Properties predicted by machine learning for possibly hypothetical materials (not simulated directly).

## Cs₃Sr₂SbO₆ [C2/m]
ML-r²SCAN results
distance to the next conduction band: 1.95 eV